Estimates for ideal, clean interfaces

Q: What does surrogate r2SCAN+rVV10 give for the NbC(100)/NbB2(0001) interface?
A: The W_sep is 4.22 J/m^2.

Task: estimate the surrogate r2SCAN+rVV10 result for the ThTe(111)/Al(100) interface.
Answer: W_sep 1.97 J/m^2

Q: What does surrogate r2SCAN+rVV10 give for the TaSi2(10-10)/LaPd3(110) interface?
A: The W_sep is 3.73 J/m^2.

Q: What does surrogate r2SCAN+rVV10 give for the Na(100)/B13C2(01-15) interface?
A: The W_sep is 1.96 J/m^2.

Task: estimate the surrogate r2SCAN+rVV10 result for P63/mmc AuSn(10-11) on Fm-3m SrTe(100) (remark: this method failed a lab check: work of separation).
Answer: W_sep 0.8 J/m^2

Q: What does surrogate r2SCAN+rVV10 give for Pa-3 PdAs2(111) on P63/mmc Nb4AlC3(0001)?
A: The W_sep is 3.76 J/m^2.

Task: estimate the surrogate r2SCAN+rVV10 result for the CaWO4(112)/NdCuS2(001) interface.
Answer: W_sep 1.12 J/m^2

Task: estimate the surrogate r2SCAN+rVV10 result for Ce(111) on CaCO3(10−14) (calcite structure) (remark: this method failed a lab check: a work of adhesion's change between two substrates).
Answer: W_sep 0.93 J/m^2

Q: What does surrogate r2SCAN+rVV10 give for the ZrSi(111)/cubic ZnS(100) interface (remark: this method failed a lab check: work of separation)?
A: The W_sep is 1.04 J/m^2.

Q: What does surrogate r2SCAN+rVV10 give for the Hf2S(0001)/InI(001) interface (remark: this method failed a lab check: work of separation)?
A: The W_sep is 1.65 J/m^2.

Task: estimate the surrogate r2SCAN+rVV10 result for the LiF(100)/orthorhombic SrZrO3(010) interface.
Answer: W_sep 1.19 J/m^2

Task: estimate the surrogate r2SCAN+rVV10 result for the Pt3Ge(101)/Sb(0001) interface.
Answer: W_sep 1.47 J/m^2